Estimates, from a fitted model

Columns: ML-estimated band-gap energy [eV]; ML-estimated Young's modulus [gigapascals]; ML-estimated melting temperature [kelvins]; ML-estimated average volume per atom [Å^3]; ML-estimated high-frequency relative permittivity
As₂BaO₆: 5.0 121 1400 13.8 3.14
La₃CoInSe₇ (lanthanum cobalt indium selenide) (P6₃): 1.3 61 1500 26 6.7
K2CuS6Ga3: 2.4 49.1 1100 23 4.44
In2Se6Tl2Zr: 1.4 40.6 1000 28 8.4
Rb3Bi0.7Sb1.3Cl9: 2.7 20.0 820 32 3.59
Ca₂B₅ClO₉: 6.9 106 1400 11.2 2.75
NiSrI₄O₁₂: 3.3 57 910 15.2 3.89
TlCeBrO₅: 2.9 66 1100 16.4 4.25